- titanium aluminum rhodium selenide Ti₃Al₂RhSe₁₂ in Cmcm: ML-r2SCAN+rVV10 transverse contraction ratio 0.30
- SrNi2Cu in R-3m: ML-r²SCAN transverse contraction ratio 0.31
- barium platinum selenide Ba₃PtSe₄ in Immm: ML-r2SCAN+rVV10 transverse contraction ratio 0.29
- Zr8O5N3 in C2/m: ML-r²SCAN transverse contraction ratio 0.30
- AgAl₃Si₄ in C2/m: ML-r²SCAN transverse contraction ratio 0.32
- Ga₃LaSi₄Y₂ in P-4m2: ML-r²SCAN transverse contraction ratio 0.34
- Al₄Ga₈Hf₂Si₁₅Zr₄ in R3m: ML-r²SCAN transverse contraction ratio 0.24
- Ag4Cd3F10 in I4/mmm: ML-r²SCAN transverse contraction ratio 0.42
- Nd2Sn2O7 in Fd-3m: ML-r²SCAN transverse contraction ratio 0.28
- strontium copper iron oxide Sr₃CuFe₂O₈ in Amm2: ML-r2SCAN+U transverse contraction ratio 0.27
- zirconium rhodium silicide ZrRhSi₃ in Pm-3n: ML-r²SCAN transverse contraction ratio 0.29
- zinc rhodium gallium silicide Zn₄Rh₂GaSi in P-6m2: ML-r²SCAN transverse contraction ratio 0.33